Estimated by a model fitted to DFT

Q: What does surrogate HSE give for Ge on Sn's site next to N on O's site in rutile SnO2 (space group P42/mnm)?
A: The binding energy E_b for Ge_Sn⁰ + N_O⁵⁺ -> (Ge_Sn–N_O)⁵⁺ (positive means attraction) is 0.98 eV.

Task: estimate the ML-HSE result for the complex formed by substitutional Al on the Hf site and substitutional Fe on the Hf site (Al_Hf–Fe_Hf) in hafnium zirconate (HfZrO₄) (space group Pc, monoclinic) (an ordered alloy).
Answer: binding energy E_b for E_F at the CBM (positive means attraction) -0.15 eV

Task: estimate the ML-predicted HSE result for the complex formed by substitutional I on the O site and substitutional P on the Si site (I_O–P_Si) in α-quartz silicon dioxide.
Answer: binding energy E_b for neutral pair from neutral constituents (positive means attraction) 3.54 eV

Q: What does ML-HSE give for the complex formed by substitutional La on the In site and substitutional N on the P site (La_In–N_P) in zinc blende indium(III) phosphide?
A: The binding energy E_b for La_In⁰ + N_P⁰ -> (La_In–N_P)⁰ (positive means attraction) is 0.47 eV.

Task: estimate the estimated HSE result for K on Ga's site next to S on As's site in zinc-blende GaAs (space group F-43m).
Answer: binding energy E_b for K_Ga²⁻ + S_As⁺ -> (K_Ga–S_As)⁻ (positive means attraction) 1.31 eV

Task: estimate the estimated HSE result for K on Ga's site next to Ta on Ga's site in wurtzite GaN (space group P63mc).
Answer: binding energy E_b for E_F at the VBM (positive means attraction) 0.2 eV

Task: estimate the ML-estimated HSE result for Fe on Al's site next to P on O's site in α-Al2O3 (space group R-3c).
Answer: binding energy E_b for Fe_Al²⁻ + P_O⁻ -> (Fe_Al–P_O)³⁻ (positive means attraction) -0.23 eV

Task: estimate the ML-predicted HSE result for the complex formed by substitutional Al on the Ga site and substitutional Re on the Ga site (Al_Ga–Re_Ga) in β-gallia (space group C2/m, monoclinic).
Answer: binding energy E_b for Al_Ga⁰ + Re_Ga³⁺ -> (Al_Ga–Re_Ga)³⁺ (positive means attraction) -0.09 eV

Task: estimate the ML-estimated HSE result for the complex formed by substitutional Al on the Hf site and Na at an interstitial site (Al_Hf–Naᵢ) in o-hafnium dioxide (space group Pca2₁, orthorhombic).
Answer: binding energy E_b for Al_Hf⁻ + Naᵢ⁻ -> (Al_Hf–Naᵢ)²⁻ (positive means attraction) 0.38 eV

Task: estimate the ML-HSE result for the complex formed by substitutional Fe on the Ti site and H at an interstitial site (Fe_Ti–Hᵢ) in anatase (titania).
Answer: binding energy E_b for Fe_Ti⁺ + Hᵢ⁺ -> (Fe_Ti–Hᵢ)²⁺ (positive means attraction) -0.01 eV

Q: What does ML-HSE give for the complex formed by substitutional Ge on the Zn site and F at an interstitial site (Ge_Zn–Fᵢ) in wurtzite zinc(II) oxide (space group P6₃mc, hexagonal)?
A: The binding energy E_b for E_F at the VBM (positive means attraction) is 0.22 eV.

Task: estimate the ML-predicted HSE result for the complex formed by substitutional Ge on the W site and substitutional Mo on the W site (Ge_W–Mo_W) in 2H-tungsten disulphide (space group P6₃/mmc, hexagonal).
Answer: binding energy E_b for neutral pair from neutral constituents (positive means attraction) -0.2 eV

Task: estimate the surrogate HSE result for Zn on C's site next to interstitial Ni in C (space group Fd-3m).
Answer: binding energy E_b for Zn_C⁻ + Niᵢ⁰ -> (Zn_C–Niᵢ)⁻ (positive means attraction) 3.29 eV

Q: What does ML-predicted HSE give for the complex formed by substitutional B on the Al site and substitutional Ca on the Al site (B_Al–Ca_Al) in rhombohedral lanthanum aluminum oxide?
A: The binding energy E_b for B_Al⁺ + Ca_Al⁰ -> (B_Al–Ca_Al)⁺ (positive means attraction) is 0.9 eV.

Task: estimate the ML-estimated HSE result for the complex formed by substitutional Ge on the Si site and substitutional Re on the Si site (Ge_Si–Re_Si) in 4H-carborundum (space group P6₃mc, hexagonal).
Answer: binding energy E_b for Ge_Si⁰ + Re_Si²⁺ -> (Ge_Si–Re_Si)²⁺ (positive means attraction) -0.06 eV

Task: estimate the estimated HSE result for Al on Zn's site next to Be on Zn's site in zinc-blende ZnSe (space group F-43m).
Answer: binding energy E_b for neutral pair from neutral constituents (positive means attraction) 0.07 eV

Q: What does ML-estimated HSE give for the complex formed by substitutional Al on the Zr site and substitutional C on the Zr site (Al_Zr–C_Zr) in m-zirconium oxide?
A: The binding energy E_b for Al_Zr⁺ + C_Zr⁺ -> (Al_Zr–C_Zr)²⁺ (positive means attraction) is 1.12 eV.

Task: estimate the estimated HSE result for the complex formed by substitutional Cu on the Ge site and substitutional Na on the Ge site (Cu_Ge–Na_Ge) in rutile germanium oxide.
Answer: binding energy E_b for Cu_Ge⁰ + Na_Ge⁻ -> (Cu_Ge–Na_Ge)⁻ (positive means attraction) 1.45 eV

Q: What does ML-estimated HSE give for interstitial Cr next to interstitial O in diamond cubic Si (space group Fd-3m)?
A: The binding energy E_b for neutral pair from neutral constituents (positive means attraction) is 0.55 eV.

Q: What does ML-predicted HSE give for Ge on Zn's site next to S on Te's site in ZnTe (space group F-43m)?
A: The binding energy E_b for Ge_Zn⁰ + S_Te⁰ -> (Ge_Zn–S_Te)⁰ (positive means attraction) is 0.41 eV.

Q: What does ML-predicted HSE give for the complex formed by substitutional F on the O site and substitutional Ge on the Zn site (F_O–Ge_Zn) in indium gallium zinc oxide (InGaZnO₄) (space group P2/m, monoclinic) (an ordered alloy)?
A: The binding energy E_b for E_F at the VBM (positive means attraction) is -0.99 eV.

Q: What does surrogate HSE give for the complex formed by substitutional I on the N site and substitutional Sc on the B site (I_N–Sc_B) in h-boron nitride?
A: The binding energy E_b for I_N⁰ + Sc_B⁰ -> (I_N–Sc_B)⁰ (positive means attraction) is 1.44 eV.

Task: estimate the estimated HSE result for the complex formed by substitutional Ga on the Sc site and substitutional Sr on the Sc site (Ga_Sc–Sr_Sc) in C-type scandium(III) oxide.
Answer: binding energy E_b for neutral pair from neutral constituents (positive means attraction) 0.67 eV

Task: estimate the estimated HSE result for Li on Al's site next to interstitial N in wurtzite AlN (space group P63mc).
Answer: binding energy E_b for neutral pair from neutral constituents (positive means attraction) 3.68 eV